These calculated values have been blurred a little, so none is exact

polar orthorhombic hafnium oxide (space group Pca21), nearest-neighbor Ti_Hf–Y_Hf pair by approximate hybrid DFT (HSE06) → (-1/-2) level relative to the valence band maximum 3.61 eV